Output of a DFT surrogate:

crystal & theory & remark & electron barrier height [eV] \\
\hline
Pd3B on a Ge(110) substrate & ML-r2SCAN with HSE06 band edges & this method failed a lab check & 0.60 \\
ZrIr2 on a 6H-SiC(0001) substrate & ML-r2SCAN with HSE06 band edges & this method failed a lab check & 1.26 \\
WN on a β-Ga2O3(100) substrate & ML-r2SCAN with HSE06 band edges & this method failed a lab check & 0.41 \\
CuGa2 on a GaAs(100) substrate & ML-r2SCAN with HSE06 band edges & this method failed a lab check & 0.74 \\
Zr3Cu4Si2 on GaSb(001) & ML-r2SCAN with HSE06 band edges & this method failed a lab check & 0.39 \\
ZrGe2 on an AlGaN2(10-10) substrate & ML-r2SCAN with HSE06 band edges & this method failed a lab check & 1.57 \\
ZrAg on an AlGaSb2(110) substrate & ML-r2SCAN with HSE06 band edges & this method failed a lab check & 0.34 \\
ErBi on an InP(100) substrate & ML-r2SCAN with HSE06 band edges & this method failed a lab check; 4f levels left out & 0.16 \\
Nb3Pb on an InAlAs2(001) substrate & ML-r2SCAN with HSE06 band edges & this method failed a lab check & 0.56 \\
PdGa5 on an AlGaN2(0001) substrate & ML-r2SCAN with HSE06 band edges & this method failed a lab check & 1.73 \\
Pd2Ga on GaP(001) & ML-r2SCAN with HSE06 band edges & this method failed a lab check & 1.35 \\
HfSi2 on a 6H-SiC(000-1) substrate & ML-r2SCAN with HSE06 band edges & this method failed a lab check & 1.45 \\
PtSn on Si(001), with segregated Ge & ML-r2SCAN with HSE06 band edges & this method failed a lab check & 0.68 \\
IrSi on a GaN(10-10) substrate & ML-r2SCAN with HSE06 band edges & this method failed a lab check & 0.86 \\
ScRu on Si(110), with segregated H & ML-r2SCAN with HSE06 band edges & this method failed a lab check & 0.37 \\
Ca3Au on 3C-SiC(110) & ML-r2SCAN with HSE06 band edges & this method failed a lab check & 0.75 \\
TaRh3 on a CdSe(0001) substrate & ML-r2SCAN with HSE06 band edges & this method failed a lab check & -0.24 \\
Pt3Si on an AlP(001) substrate & ML-r2SCAN with HSE06 band edges & this method failed a lab check & 0.83 \\
HfH2 on a CdTe(001) substrate & ML-r2SCAN with HSE06 band edges & this method failed a lab check & 0.22 \\
Sn on ZnO(000-1) & ML-r2SCAN with HSE06 band edges & this method failed a lab check & 0.15 \\
Y5Si3 on a 3C-SiC(100) substrate & ML-r2SCAN with HSE06 band edges & this method failed a lab check & 0.39 \\
Ti3AlC2 on an InP(110) substrate & ML-r2SCAN with HSE06 band edges & this method failed a lab check & 0.16 \\
Co2Si on 6H-SiC(0001) & ML-r2SCAN with HSE06 band edges & this method failed a lab check & 1.18 \\
LaZn5 on a SiGe(100) substrate & ML-r2SCAN with HSE06 band edges & this method failed a lab check & 0.45 \\